Q: What does ML-DFT-r2SCAN give for the (012) facet of SrScMnZnAgSe5 [P-1, triclinic]?
A: The IP is 5.17 eV.

Task: estimate the ML-DFT-r2SCAN result for the (311) facet of Cs2BiAuBr6 [Fm-3m, cubic].
Answer: IP 5.54 eV

Task: estimate the ML-r2SCAN+U result for the (100) surface of FeGa2O4 [Fd-3m].
Answer: IP 4.38 eV

Task: estimate the ML-DFT-r2SCAN result for the (10-10) facet of Ba2SrMgGe2O8 [P-3m1, trigonal].
Answer: IP 4.63 eV

Q: What does ML-r2SCAN+rVV10 give for the (011) facet of K5InTe4 [P2_1/c, monoclinic]?
A: The IP is 3.87 eV.

Q: What does ML-DFT-r2SCAN give for the (100) facet of LiSi4BiSe8 [P4/nnc, tetragonal]?
A: The IP is 5.86 eV.

Task: estimate the ML-DFT-r2SCAN result for the (110) facet of Mg3HfO5 [Pmn2_1, orthorhombic].
Answer: IP 5.76 eV

Task: estimate the ML-r2SCAN+rVV10 result for the (100) facet of BeHgGe2As4 [I-4, tetragonal].
Answer: IP 5.01 eV